A fitted model's guesses for possibly hypothetical materials (not calculations)

| Crystal | Space group | System | Functional | Remark | Result |
|---|---|---|---|---|---|
| silver/gallium nitride (000-1) contact | - | - | ML-r²SCAN | - | interfacial energy γ 1.67 J/m^2 |
| La3Pt2Ni | Pnma | - | ML-r²SCAN | - | G-modulus 16.2 GPa |
| Ag4V2O7 | P-3m1 | vacant Ag site (Va(Ag)) | an ML model of the study of a defect (r2SCAN, against HSE06's band edges, with one trapped carrier's self-interaction removed) | further charges may be stable | E_f(defect) at EF = (EV + EC)/2 for the most favorable chemical potentials 0.21 eV |
| Ba2MgBi2 | Cmc21 | La on Ba's site, in the growth that favours it most | ML-r2SCAN+rVV10 with HSE06 band edges | further charges may be stable | midgap formation energy 0.09 eV |
| silicon (100) with a magnesium silicide (111) overlayer, coincidence cell 2 | - | - | ML-r2SCAN+rVV10 with HSE06 band edges | - | barrier height for holes going from Mg2Si to Si 0.09 eV |
| GaSb3(PO4)6 | R3 | - | ML-r²SCAN | - | G-modulus 55 GPa |
| Ba3TiO5 | P4/mmm | Ba vacancy, in the growth that favours it most | ML-r2SCAN with HSE06 band edges | further charges may be stable | midgap formation energy -0.11 eV |
| palladium diselenide monolayer/hafnium nitride (100) interface | - | - | ML-r2SCAN+rVV10 with HSE06 band edges | this method failed a lab check | φBn 1.00 eV |
| Rb2LiPO4 | Pnma | - | ML-r²SCAN | - | εs 7.2 |
| iridium monosilicide/aluminum nitride (000-1) contact | - | - | ML-r²SCAN | - | interfacial energy γ 2.00 J/m^2 |
| CsAg2VSe2S2 | P2 | - | ML-r2SCAN+rVV10 | - | direction-averaged phonon thermal conductivity of the isotopically pure crystal at room temperature from the Boltzmann transport equation with r2SCAN 0.44 W/m·K |
| amorphous (TeO2)0.844(Nb2O5)0.156 | - | - | ML-r²SCAN | a learned potential made the glass | static relative permittivity 26.2 |
| amorphous Al66S34 (at.%) | - | - | ML-r2SCAN+rVV10 | a learned potential made the glass | energy of formation ΔEf -0.55 eV/atom |
| interface of β-Al0.5In0.25Ga1.25O3 with β-AlGa0.75In0.25O3, coherently strained to (−201)-oriented β-Al0.75Ga1.25O3 | - | - | an ML model of a dielectric-dependent hybrid + SOC | this method failed a lab check | barrier height for electrons going from β-Al0.5In0.25Ga1.25O3 to β-AlIn0.25Ga0.75O3 0.37 eV |
| ScRh2Al(110) | Fm-3m | - | ML-r²SCAN | - | surface energy 2.00 J/m^2 |
| K2MgH4 | I4/mmm | substitutional Sr impurity at the K site (Sr(K)) | ML-r2SCAN with HSE06 band edges | further charges may be stable | donor level (+/0) above Ev 4.35 eV |
| stack of two TiRuS4 monolayers | - | - | ML-r2SCAN+rVV10 | this method failed a lab check | work of adhesion (Wad) 0.355 J/m^2 |
| Ca3Rh2O9 | I-43m | - | ML-r²SCAN | - | hole effective mass 6.0 m_0 |
| BaSbF7 | P-1 | - | ML-r²SCAN | - | high-frequency dielectric constant ε∞ 2.22 |
| Na2Pb2O3 | I213 | - | ML-HSE06 | - | high-frequency dielectric constant ε∞ 4.90 |
| LaZnAl3(001) | I-4m2 | - | ML-r²SCAN | - | surface energy 1.21 J/m^2 |
| MoS2 | R3m | substitutional Ho impurity at the Mo site (Ho(Mo)), under the most favorable growth conditions for the defect | ML-r2SCAN+rVV10 with HSE06 band edges | further charges may be stable | midgap formation energy 3.46 eV |
| Nb4AlC3 | P6_3/mmc | neutral vacant C site (Va(C)), at the C-rich extreme | ML-r²SCAN | - | E_form 0.66 eV |
| InAs | F-43m | substitutional Zr impurity at the In site (Zr(In)) | ML-DD-RSH-CAM | further charges may be stable | donor level (+/0) above Ev 0.47 eV |
| RhPtIn | P6_3/mmc | - | ML-r²SCAN | - | formation enthalpy -0.36 eV/atom |
| amorphous As13Te51S36 | - | - | ML-r2SCAN+rVV10 | a learned potential made the glass | elastic modulus (E) 17.4 GPa |
| Cs2BaSc2Ag2PbF16 | P2/m | - | ML-r²SCAN | - | high-frequency dielectric constant ε∞ 2.55 |
| MgHfZnIn | Pmmm | - | ML-r²SCAN | - | G-modulus 59 GPa |
| NiTaWO6 | P4_2nm | - | ML-r²SCAN | - | hole effective mass 13.1 m_0 |
| Mn2GaCrS4 | P21/m | at 300 K | ML-r²SCAN | - | lattice thermal conductivity κ_pure of isotopically pure material 1.82 W/m·K |
| RhHfCa6 | R32 | - | ML-r²SCAN | - | estimated VBM–CBM gap 0.00 eV |
| amorphous (SiO2)0.71(B2O3)0.155(P2O5)0.077(Li2O)0.058 | - | - | ML-r2SCAN+rVV10 | a learned potential made the glass | elastic modulus (E) 51.9 GPa |